Machine-learning estimates, not calculations

Zr occupying one Sn site and interstitial Li on neighbouring sites in α-SnO was studied in ML-predicted HSE06, where its E_B (neutral) equals 0.05 eV.

A vacancy left by a missing O atom as a nearest neighbour of the H_i defect in α-quartz SiO2 in P3221 was studied in ML-predicted HSE06, where its binding energy with pair and constituents neutral equals 1.08 eV.